Formula  Symmetry  Case  Method  Result
NaGd₂CuS₄  Cmcm  -  ML-r²SCAN and PBEsol  highest polar longitudinal optical phonon frequency 327 cm-1
Ti₂VAl  P4₂/mmc  -  ML-r²SCAN  absolute spin polarisation at the Fermi level 0 %
Li4VZnAgF12  P21/m  -  ML-r²SCAN+U  splitting between the top valence band and the next same-spin band 0.02 eV
BaSeO₄  Cmce  at 300 K  ML-r²SCAN  lattice thermal conductivity along the c axis 1.4 W/m·K
LaAu₃Al  Cmcm  -  ML-r²SCAN  mean imaginary dielectric constant ε₂ due to interband transitions at wavelengths of 800 to 2500 nm 45
Sc₄FeRh₂Ag  R3̄m  -  ML-r²SCAN  universal anisotropic index 0.18
TiGeRuO₆  P4₂nm  -  ML-r²SCAN shifted to the HSE06 gap  Δn(589 nm) 0.3
HfF₅  Pbcm  -  ML-r²SCAN+U+rVV10 and HSE06  frequency of the most intense IR-active phonon 521 cm-1
Rb₂SeOF₄  Cmcm  -  ML-r²SCAN shifted to the HSE06 gap  ideal solar conversion efficiency of a 0.5 micron thick PV cell without phonon-assisted absorption 0 %
SrPd₄As₂  P2₁  -  ML-r²SCAN  spectral width of the indefinite-permittivity range 0.00 eV
Sr₂Al₇Cu₁₄BiN₈O₁₆  P4₂/n  -  ML-HSE06  n_max − n_min 0.10
Ta₄Ir₅Pd  P4/mmm  -  ML-r²SCAN  ε_2 at 5 eV excluding the intraband (Drude) term 14